However they are worded, all statements below give machine-learned estimates of the named method's results, not calculations or measurements. Some random noise has been added.

The complex binding energy (sum of the two neutral formation energies minus that of the neutral pair) that ML-HSE06 assigns to one S atom in an interstitial position next to a single Au interstitial in zinc-blende ZnTe is 1.2 eV.
Result for Ru occupying one Al site directly beside the Hf-on-Al substitution in α-Al2O3, ML-HSE06 level, pair binding energy (energy of the isolated neutral defects minus that of the neutral pair): about 1.8 eV.
Density functional theory with ML-HSE06 puts the pairwise binding energy for Ta occupying one W site adjacent to As on the S sublattice in monolayer WS2 (remark: all defects neutral) at 0.9 eV.
For HfSiO4 (I41/amd) containing an extra Au atom between lattice sites and an interstitial Au atom as nearest neighbours, the pair dissociation energy (energy needed to split the neutral pair into isolated neutral defects) at the ML-HSE06 level of theory is about 0.39 eV.
ML-HSE06 | a defect pair in ZrSiO4 with vanadium occupying one Zr site next to a single B atom replacing Zr | defect-pair binding energy (all species neutral, positive for attraction) | 5.45 eV
